formula	symmetry	functional	remark	result
LiTl(110)/BaCu₂Se₂(100) interface	-	ML-r2SCAN+rVV10 with HSE06 band edges	this method failed a lab check	hole barrier 0.91 eV
SrMg₂As₂(101̄1) surface	No. 164	ML-r2SCAN	-	tensile surface stress averaged over directions 0.34 N/m
Cs₂CaThSe₄	No. 10	ML-r2SCAN+rVV10	-	cohesive energy 4.59 eV/atom
Nb₃C₂	No. 166	ML-r2SCAN	-	width of hyperbolic range 0.000 eV
Zr2MoCu	Fm-3m	ML-r2SCAN	-	mean phonon frequency 148 cm-1
LaIrGa	Imma	ML-r2SCAN	-	cohesive energy 5.44 eV/atom
I4/mmm In(001) on Pnma MoGe2(001), fit 3	-	ML-r2SCAN+rVV10	-	shortest distance across 2.77 Å
BaAg₂SiSe₃Te	No. 1	ML-r2SCAN+rVV10	-	estimated gap slope with log volume 2.33 eV
La₂CuBi	No. 160	ML-r2SCAN+rVV10	-	absorption of a small sphere in water (700 to 1350 nm) 5.54 μm²/μm³
AgInGeTe₄	No. 82	ML-r2SCAN+rVV10	-	longitudinal sound speed 2.95 km/s
BaZnBi3	Pmn21	ML-r2SCAN+rVV10	-	permittivity at 633 nm (ε1) -2.3
SrAsF₅	No. 57	ML-r2SCAN	-	total infrared intensity 1924 km/mol
HfRh₂Ir₂Pt₃	No. 115	ML-r2SCAN+rVV10	-	net magnetic moment 0.000 μB per atom
Y₈Te₃Rh₂Se₃	No. 114	ML-r2SCAN+rVV10	-	resistivity times mean free path along worst axis 60 ×10⁻¹⁶ Ω m²
amorphous Ge23Te53Sb24	-	ML-r2SCAN+rVV10	a learned potential made the glass	mean coordination 2.8
CsNbOF₄	No. 5	ML-r2SCAN and r2SCAN+rVV10	-	highest polar longitudinal frequency 936 cm-1